Output of a DFT surrogate for real and hypothetical materials (not calculations).

[ML-r2SCAN with HSE06 band edges] Mg3WO6 (R-3), Y on Mg's site, in the growth that favours it most (remark: further charges may be stable): defect formation energy at mid-gap = -0.5 eV
[ML-r2SCAN with HSE06 band edges] CaSc2S4 (Pnma), La at the Ca position (La_Ca), under the most favorable growth conditions for the defect (remark: further charges may be stable): defect formation energy at mid-gap = -0.8 eV
[ML-r2SCAN+rVV10 with HSE06 band edges] Bi2Se3 (dibismuth triselenide) (C2/m), Te at the Bi position (Te_Bi), under the most favorable growth conditions for the defect (remark: further charges may be stable): defect formation energy at mid-gap = 0.2 eV
[ML-r2SCAN+rVV10 with HSE06 band edges] In2AlAsSe2S (Cm), As on Se's site, in the growth that favours it most (remark: further charges may be stable): defect formation energy at mid-gap = 0.7 eV
[an ML model of the study of a defect (r2SCAN, against HSE06's band edges)] Ca2MgO3 (P-3m1), Cl at the O position (Cl_O) (remark: further charges may be stable): defect formation energy at mid-gap under the most favorable growth conditions = 0.7 eV
[an ML model of the study of a defect (r2SCAN, against HSE06's band edges, with one trapped carrier's self-interaction removed)] Y3InO6 (R-3), B interstitial (B_i) (remark: further charges may be stable): defect formation energy at mid-gap under the most favorable growth conditions = 2.8 eV
[ML-r2SCAN with HSE06 band edges] KNb3O8 (potassium triniobate) (Cmcm), F at the O position (F_O), under the most favorable growth conditions for the defect (remark: further charges may be stable): defect formation energy at mid-gap = -1.0 eV
[ML-r2SCAN with HSE06 band edges] Rb2OsO2F4 (I4/mmm), antisite O on the F sublattice (O_F), under the most favorable growth conditions for the defect (remark: further charges may be stable): defect formation energy at mid-gap = 1.0 eV